Approximate values from a learned model for real and hypothetical materials.

rhombohedral BaLaSc3RuSn2 in R3m; ML-r²SCAN; G-modulus 27.8 GPa
tetragonal Cd2BeO3 in P-42_1m; ML-r²SCAN; G-modulus 36.7 GPa
monoclinic HfAl2CrNi2Pt10 in C2/m; ML-r²SCAN; G-modulus 89 GPa
triclinic Ge4Sn11IrO16 in P1; ML-r²SCAN; G-modulus 18.9 GPa
cubic Zr3MnRuAlS in F-43m; ML-r²SCAN; G-modulus 72 GPa
Be2Os9Pt4 in Amm2; ML-PBEsol; G-modulus 175 GPa
tetragonal Sr30NiZnO32 in P4/mmm; ML-r²SCAN; G-modulus 58 GPa
monoclinic Pd4Au4Cu in C2/m; ML-r²SCAN; G-modulus 39.3 GPa
Ni4Pt4Pd6Sb5 in I-4; ML-r²SCAN; G-modulus 34.7 GPa
monoclinic AgPbTlS3 in P2_1/c; ML-r2SCAN+rVV10; G-modulus 15.5 GPa
monoclinic La5Bi4S in C2/c; ML-r²SCAN; G-modulus 31.0 GPa
KSnCl3 in Pm-3m; ML-r2SCAN+rVV10; G-modulus 9.4 GPa
monoclinic Y3Be3In3CN2 in Pm; ML-r²SCAN; G-modulus 54 GPa
MgSnO2F2 in Pmmm; ML-r²SCAN; G-modulus 70 GPa
tetragonal KBe2GaAg3Te6 in I-4; ML-r2SCAN+rVV10; G-modulus 12.1 GPa
triclinic BaSrSi2C9 in P1; ML-r²SCAN; G-modulus 59 GPa
Pt3AlAu8 in C2/m; ML-r2SCAN+rVV10; G-modulus 35.6 GPa
orthorhombic MgZr6Ni8Ge2B3 in Imm2; ML-r²SCAN; G-modulus 88 GPa
Sr2CuN2 in I4/mmm; ML-r²SCAN; G-modulus 37.2 GPa
Pt2Nb4VCr11 in P-3m1; ML-r²SCAN; G-modulus 95 GPa
Hf2Zr4Al3Ge9 in Amm2; ML-r²SCAN; G-modulus 81 GPa
orthorhombic VNi2Ir in Cmce; ML-r²SCAN; G-modulus 113 GPa
monoclinic KV2AsW2Se8O3 in P2_1; ML-r2SCAN+U; G-modulus 12.2 GPa
orthorhombic Pt9Si in Pmma; ML-r²SCAN; G-modulus 52 GPa